Machine-learning estimates, not calculations

Q: What does surrogate HSE give for the Cl–Se complex (ClC–SeC) in 3C-SiC (space group F-43m, #216) (remark: shallow levels aren't counted)?
A: The (+/2+) charge transition level below the CBM is 0.22 eV.

Q: What does ML-HSE give for Lu on Ce's site next to Na on Ce's site in ceria (CeO2) (space group Fm-3m) (remark: shallow levels aren't counted)?
A: The (2−/−) charge transition level below the CBM is 2.43 eV.

Q: What does ML-predicted HSE give for the W–Li complex (W_Zr–Li_i) in monoclinic ZrO2 (space group P21/c, #14) (remark: shallow levels aren't counted)?
A: The (+/2+) charge transition level below the CBM is 1.89 eV.

Task: estimate the ML-predicted HSE result for Ba on In's site next to P on In's site in zinc-blende InP (space group F-43m) (remark: shallow levels aren't counted).
Answer: (−/0) charge transition level below the CBM 0.05 eV

Task: estimate the ML-HSE result for Ag on Si's site next to interstitial Li in diamond cubic Si (space group Fd-3m) (remark: shallow levels aren't counted).
Answer: (0/+) charge transition level below the CBM 0.78 eV

Task: estimate the surrogate HSE result for F on As's site next to Ta on In's site in CuAu-I ordered InGaAs2 (space group P-4m2) (an ordered alloy) (remark: shallow levels aren't counted).
Answer: (0/+) charge transition level below the CBM 0.07 eV

Task: estimate the surrogate HSE result for the Be–H complex (Be_Hf–H_i) in HfZrO4 (space group Pc, #7) (ordered alloy phase) (remark: shallow levels aren't counted).
Answer: (−/+) charge transition level below the CBM 4.48 eV

Q: What does surrogate HSE give for Fe on Al's site next to Y on Al's site in α-Al2O3 (space group R-3c) (remark: shallow levels aren't counted)?
A: The (2−/−) charge transition level below the CBM is 0.76 eV.

Task: estimate the ML-HSE result for the As–Ca complex (AsGa–CaGa) in GaAs (remark: shallow levels aren't counted).
Answer: (0/+) charge transition level below the CBM 0.56 eV

Task: estimate the ML-estimated HSE result for the La–Si complex (LaB–SiB) in h-BN (remark: shallow levels aren't counted).
Answer: (+/2+) charge transition level below the CBM 4.99 eV

Task: estimate the ML-estimated HSE result for the N–Y complex (NO–YSi) in alpha-quartz SiO2 (remark: shallow levels aren't counted).
Answer: (−/0) charge transition level below the CBM 4.24 eV

Task: estimate the ML-estimated HSE result for the Cl–Cu complex (ClO–CuGa) in β-Ga2O3 (remark: shallow levels aren't counted).
Answer: (−/0) charge transition level below the CBM 1.8 eV

Task: estimate the surrogate HSE result for the Y–Mn complex (Y_Hf–Mn_i) in monoclinic HfO2 (remark: shallow levels aren't counted).
Answer: (2−/−) charge transition level below the CBM 1.03 eV

Q: What does ML-HSE give for Al on Si's site next to Cd on Si's site in β-Si3N4 (space group P63/m) (remark: shallow levels aren't counted)?
A: The (2−/−) charge transition level below the CBM is 4.35 eV.